Rough figures, taken from calculations and perturbed at random

1. SiC (P63mc), Sn migration by the interstitial mechanism, 4H, charge +2: approximate r²SCAN ΔEm for migration in the (0 0 1) plane 3.29 eV
2. baddeleyite-type HfO2, defect pair of a carbon-on-oxygen substitution and a niobium-on-hafnium substitution: approximate HSE (+4/+3) charge transition level above the VBM 2.58 eV
3. Al2O3 (R-3c), chromium interstitial migration, corundum, q=+3, unpaired electrons: 3: approximate r²SCAN (remark: 1 of the search's elastic bands or relaxations gave no result, which could hide a lower path) barrier to migration in the [0 0 1] direction 3.13 eV
4. β-Si3N4, defect pair of a germanium-on-silicon substitution and the oxygen interstitial: approximate HSE (remark: the host may rearrange around Ge_Si–O_i(-2)) (0/-2) charge transition level above the VBM 1.91 eV
5. CaF2 (Fm-3m), hydrogen interstitial migration, fluorite-type, q=-1: approximate r²SCAN ΔEm for 3D migration 0.36 eV
6. Si, defect pair of a substitutional zinc dopant and a substitutional zinc dopant: approximate HSE pair binding energy (Zn_Si (q = 0) + Zn_Si (q = 0) → (Zn_Si-Zn_Si) (q = 0), positive means attraction) 1.39 eV
7. InGaZnO4 (P2/m), defect pair of a nitrogen-on-oxygen substitution and a nitrogen-on-oxygen substitution, ordered alloy phase: approximate HSE (+2/+1) charge transition level below the CBM 0.46 eV
8. monoclinic ZrO2 (P21/c), Hf on Zr's site next to interstitial O: approximate HSE pair binding energy (Hf_Zr (q = 0) + O_i (q = -2) → (Hf_Zr-O_i) (q = -2), positive means attraction) 0.01 eV
9. Sc2O3 (Ia-3), Cl migration by the vacancy mechanism, bixbyite, on O's site, paired with a vacancy of O, charge +1: approximate HSE (remark: At the lowest form or the saddle a carrier is only weakly bound, and spreads over much of the supercell) ΔEm for 3D migration 3.04 eV
10. h-BN (P63/mmc), C on B's site next to C on B's site: approximate HSE (+2/+1) charge transition level above the VBM 1.77 eV
11. C (Fd-3m), N on C's site: approximate HSE (+1/0) charge transition level above the VBM 3.9 eV
12. GaAs, defect pair of a boron-on-gallium substitution and a sulfur-on-arsenic substitution: approximate HSE pair binding energy (B_Ga (q = 0) + S_As (q = +1) → (B_Ga-S_As) (q = +1), positive means attraction) -0.56 eV
13. 2H-WSe2, defect pair of a tantalum-on-tungsten substitution and a vacancy on the tungsten sublattice: approximate HSE pair binding energy (Fermi level in the middle of the gap, positive means attraction) -0.03 eV
14. ZrSiO4 (I41/amd), defect pair of a fluorine-on-oxygen substitution and a lanthanum-on-zirconium substitution: approximate HSE pair binding energy (F_O (q = +1) + La_Zr (q = 0) → (F_O-La_Zr) (q = +1), positive means attraction) 0.35 eV
15. bixbyite In2O3, defect pair of the hydrogen interstitial and the hydrogen interstitial: approximate HSE pair binding energy (neutral pair from neutral constituents, positive means attraction) -0.15 eV
16. ordered Hf0.5Zr0.5O2 (Pc), defect pair of a lanthanum-on-hafnium substitution and a magnesium-on-hafnium substitution, ordered alloy phase: approximate HSE (remark: the host may rearrange around Mg_Hf(+1); a lower state of Mg_Hf(+1) may be missing) pair binding energy (La_Hf (q = -1) + Mg_Hf (q = +1) → (La_Hf-Mg_Hf) (q = 0), positive means attraction) 0.95 eV
17. ZnO, defect pair of a silver-on-zinc substitution and a magnesium-on-zinc substitution: approximate HSE pair binding energy (Ag_Zn (q = +1) + Mg_Zn (q = 0) → (Ag_Zn-Mg_Zn) (q = +1), positive means attraction) -0.12 eV
18. hafnon (HfSiO4), defect pair of a vacancy on the oxygen sublattice and the hydrogen interstitial: approximate HSE (remark: the atom fills the vacancy) (+1/-1) charge transition level above the VBM 5.52 eV
19. AlN, defect pair of a gallium-on-aluminum substitution and a germanium-on-aluminum substitution: approximate HSE pair binding energy (Fermi level in the middle of the gap, positive means attraction) -0.02 eV
20. InP, titanium interstitial migration, q=+4: approximate r²SCAN ΔEm for 3D migration 2.26 eV
21. α-quartz SiO2 (P3221), defect pair of a germanium-on-silicon substitution and a sulfur-on-oxygen substitution: approximate HSE (remark: the host may rearrange around Ge_Si–S_O(-2)) pair binding energy (Ge_Si (q = -1) + S_O (q = 0) + e⁻ → (Ge_Si-S_O) (q = -2), positive means attraction) 2.01 eV
22. β-Ga2O3 (C2/m), defect pair of a magnesium-on-gallium substitution and a zinc-on-gallium substitution: approximate HSE pair binding energy (Mg_Ga (q = -1) + Zn_Ga (q = 0) → (Mg_Ga-Zn_Ga) (q = -1), positive means attraction) 0.62 eV